ML-r²SCAN+rVV10 predicts that Cl6 Pd1 Zn1 [P$\bar{3}$1c] has a hole effective mass m$_{h}$* of 4.2 m0.
ML-r²SCAN gives Ga3 In2 O12 Sc3 [P1] a hole effective mass m$_{h}$* of 5.7 m0.
ML-r²SCAN+rVV10 gives C$_{7}$H$_{14}$ClBr$_{10}$O$_{6}$Sm [P$\bar{1}$] a hole effective mass m$_{h}$* of 9.9 m0.
ML-r²SCAN predicts that Ac1 O6 Sc2 Tm1 [P2$_{1}$] has a hole effective mass m$_{h}$* of 2.80 m0.
ML-r²SCAN+rVV10 gives I1 Se4 Sn1 Tl3 Zr1 [P2$_{1}$] a hole effective mass m$_{h}$* of 0.65 m0.
ML-r²SCAN+rVV10 gives C$_{4}$H$_{10}$ClF$_{2}$O [P2$_{1}$/c] a hole effective mass m$_{h}$* of 12.6 m0.
ML-r²SCAN+rVV10 predicts that Br4 Na1 Nb1 S1 [C2] has a hole effective mass m$_{h}$* of 2.69 m0.
ML-r²SCAN+rVV10 gives monoclinic K$_{2}$TeCl$_{6}$ a hole effective mass m$_{h}$* of 2.85 m0.
ML-r²SCAN+rVV10 gives Br6 Cs1 La1 Rb2 [R3] a hole effective mass m$_{h}$* of 16.1 m0.
ML-r²SCAN+rVV10 gives K1 Mn1 P1 [Cmc2$_{1}$] a hole effective mass m$_{h}$* of 1.32 m0.
ML-r²SCAN predicts that Be2 Te3 Zn1 [Cc] has a hole effective mass m$_{h}$* of 0.45 m0.
ML-r²SCAN gives Ca3CdTe4O16 [P2] a hole effective mass m$_{h}$* of 8.1 m0.
ML-r²SCAN+rVV10 gives As2 Ga1 Rb3 [P2$_{1}$/c] a hole effective mass m$_{h}$* of 4.6 m0.
ML-r²SCAN+rVV10 predicts that As1 Ga3 Te3 [Pmn2$_{1}$] has a hole effective mass m$_{h}$* of 0.49 m0.
ML-r²SCAN predicts that In1 O4 P1 [Pnc2] has a hole effective mass m$_{h}$* of 3.8 m0.
ML-r²SCAN+rVV10 gives F6 Nb1 Zn1 [P$\bar{1}$] a hole effective mass m$_{h}$* of 16.4 m0.